## cubic Na (110) on a cubic ZrB12 (100) substrate, fit 4
ML-r2SCAN+rVV10 results
remark: this method failed a lab check
work of separation (WoS): 1.5 J m-2

## orthorhombic YCuS2 (001) on a trigonal SrMg2As2 (10-11) substrate
ML-r2SCAN+rVV10 results
remark: this method failed a lab check
work of separation (WoS): 0.6 J m-2

## cubic InP (100) on a cubic SrTiO3 (100) substrate
ML-r2SCAN+rVV10 results
remark: this method failed a lab check
work of separation (WoS): 1.0 J m-2

## tetragonal TaAs (101) on a tetragonal Ba4As2O (001) substrate
ML-r2SCAN+rVV10 results
remark: this method failed a lab check
work of separation (WoS): 1.2 J m-2